Note: every value here is a machine-learned estimate of the named method's result; none was calculated or measured. Some random noise has been added.

In the surrogate DFT-HSE06 description of the Ni adatom and the P-on-Te substitution on neighbouring sites in 1L-MoTe2, the neutral-pair binding energy (positive when the pair is more stable than its separate neutral parts) is 0.9 eV.
Question: For an overlayer of Ru (0001) on O-terminated PdCoO2 (0001) (delafossite type) with a sheet density of 6.3e14 Al atoms per cm² at the buried interface (remark: this method has passed no lab check, and failed one on pairs that react), what is the work of separation (relaxed separated slabs minus the joined interface, per unit area, with the impurity on its preferred side) in surrogate r2SCAN+rVV10? Answer: about 3.41 J m⁻².
If you need the association energy for neutral pair from neutral constituents (positive = bound) for the $\mathrm{Nb_{Ge}}$-$\mathrm{Y_{Ge}}$ complex in germanium, surrogate DFT-HSE06 gives 2.8 eV.
Property: neutral-pair binding energy; system: an added Ti atom on top of the layer directly beside one Si atom in place of a host Se atom in 1L-WSe2; surrogate DFT-HSE06 value: 2.2 eV.
In the surrogate DFT-r2SCAN description of S at an interstitial site at the plane of contact between YGa6 and SiGe (110) (remark: an idealized interface), the segregation energy (energy change on moving the dopant from inside the semiconductor to its most stable interface site) is -3.5 eV.
The table lists the surrogate DFT-r2SCAN best-site segregation energy for substitutional As on the Si site at the interface of Ba on Si (001) (remark: an idealized interface) as -1.0 eV.
As for one Ge atom in place of a host Si atom located at the Si (001)/Zr0.7La0.3O1.85 boundary (remark: an idealized interface; a learned potential made the glass), the segregation energy per dopant atom with surrogate DFT-r2SCAN comes out at -0.1 eV.
In surrogate r2SCAN+rVV10, the relaxed interfacial work of separation associated with an interface holding 3.0 O atoms per square nanometre between Hf (0001) and Mo-terminated Mo3Si (110) (A15 type) (remark: this method has passed no lab check, and failed one on pairs that react) is 3.51 J m⁻².
Based on surrogate DFT-HSE06, the attachment energy (one extra neutral interstitial joining a neutral cluster, positive if bound) for the complex formed when interstitial C joins the Sb3V cluster in diamond cubic Si (Fd-3m) is estimated at 2.4 eV.
Surrogate DFT-r2SCAN predicts the interface segregation energy (referenced to the dopant inside the semiconductor, negative if the best interface site attracts it) for one O atom in an interstitial position at an interface site in the BeAu/Si (111) stack (remark: an idealized interface) to be about -0.4 eV.
Surrogate DFT-r2SCAN predicts the relaxed work of adhesion for the W (110)-on-SiO2 (101) (α-cristobalite structure) interface carrying 9.8e14 S atoms per square centimetre (remark: not checked against measurements) to be 0.1 J m⁻².
Surrogate DFT-HSE06 predicts the binding energy Eb (energy released on pairing) for neutral defects for a B atom occupying a Zn lattice site next to an Ag interstitial in zinc-blende ZnSe (F-43m, #216) to be 0.7 eV.
For the Au interstitial where In (body-centred tetragonal) meets SiGe (001) (remark: an idealized interface), the interface segregation energy expected from surrogate DFT-r2SCAN is about -3.43 eV.
In this work, the work of separation (relaxed separated slabs minus the joined interface, per unit area, with the impurity on its preferred side) for Al3Sc (111) on TaSi2 (0001) (C40 type) with an amount of Cl equivalent to 0.67 ML trapped beneath the film (remark: this method has passed no lab check, and failed one on pairs that react) at the surrogate r2SCAN+rVV10 level is 1.4 J m⁻².
